Within ML-r²SCAN, the Ti2N/ZnO (000-1) interface is found to have a specific interfacial energy of -2.7 J/m².

Within ML-r²SCAN, Sn on O-terminated diamond(111) is found to have a specific interfacial energy of -2.4 J/m².

Be4B on AlSb(110) was studied in ML-r²SCAN, where its specific interfacial energy equals 1.4 J/m².

the Ni3Ge/GaAs (110) interface was studied in ML-r²SCAN, where its specific interfacial energy equals 1.1 J/m².

the WIr/Ga2AsSb (001) interface was studied in ML-r²SCAN, where its specific interfacial energy equals 1.1 J/m².

Within ML-r²SCAN, the HfSi/BP (001) interface is found to have a specific interfacial energy of 1.4 J/m².

Within ML-r²SCAN, the SrGe/GaSb (001) interface is found to have a specific interfacial energy of -0.4 J/m².

Within ML-r²SCAN, Zr2Rh on AlSb(110) is found to have a specific interfacial energy of 0.1 J/m².

Within ML-r²SCAN, the Ni2In3/GaAs (001) interface is found to have a specific interfacial energy of 0.9 J/m².

Within ML-r²SCAN, the CrCo2Ga/GaAs (001) interface is found to have a specific interfacial energy of 1.5 J/m².

Within ML-r²SCAN, PtSn2 on ZnSe(110) is found to have a specific interfacial energy of 0.9 J/m².

Within ML-r²SCAN, Ni2Si on AlGaN2(10-10) is found to have a specific interfacial energy of 2.0 J/m².

Within ML-r²SCAN, the Ti3Ga/4H-SiC (000-1) interface is found to have a specific interfacial energy of 0.4 J/m².

the PdSi/ZnTe (001) interface was studied in ML-r²SCAN, where its specific interfacial energy equals 0.8 J/m².

the TiRu/Cd2SeTe (110) interface was studied in ML-r²SCAN, where its specific interfacial energy equals 1.0 J/m².

Within ML-r²SCAN, NbRh on H-terminated diamond(001) is found to have a specific interfacial energy of 2.4 J/m².

Within ML-r²SCAN, the TaNi3/GaN (000-1) interface is found to have a specific interfacial energy of 2.0 J/m².

Within ML-r²SCAN, the Ti3AlC2/O-terminated diamond (110) interface is found to have a specific interfacial energy of -5.6 J/m².

ScRh3 on AlGaN2(000-1) was studied in ML-r²SCAN, where its specific interfacial energy equals 0.9 J/m².

the RhGe/GaN (0001) interface was studied in ML-r²SCAN, where its specific interfacial energy equals 1.7 J/m².

the Ta2AlC/α-Ga2O3 (11-20) interface was studied in ML-r²SCAN, where its specific interfacial energy equals -2.8 J/m².

Within ML-r²SCAN, the ErBi/Si (001) interface is found to have a specific interfacial energy of 0.9 J/m².

the Ni2Ge/AlN (10-10) interface was studied in ML-r²SCAN, where its specific interfacial energy equals 2.2 J/m².

Within ML-r²SCAN, the Ca2N/AlGaAs2 (001) interface is found to have a specific interfacial energy of -0.6 J/m².

HfPt3 on AlGaN2(000-1) was studied in ML-r²SCAN, where its specific interfacial energy equals 2.0 J/m².

the Pd/Si (001) interface was studied in ML-r²SCAN, where its specific interfacial energy equals -4.0 J/m².

the Nb3Te/Si (110) interface was studied in ML-r²SCAN, where its specific interfacial energy equals 0.3 J/m².

Lu5Si3 on AlGaN2(10-10) was studied in ML-r²SCAN, where its specific interfacial energy equals -0.1 J/m².

TiP on SiGe(001) was studied in ML-r²SCAN, where its specific interfacial energy equals 1.5 J/m².

Within ML-r²SCAN, the RhGa/6H-SiC (000-1) interface is found to have a specific interfacial energy of 1.5 J/m².

Within ML-r²SCAN, the HfSi/β-Ga2O3 (-201) interface is found to have a specific interfacial energy of -2.3 J/m².

Within ML-r²SCAN, the PdIn/diamond (111) interface is found to have a specific interfacial energy of 4.1 J/m².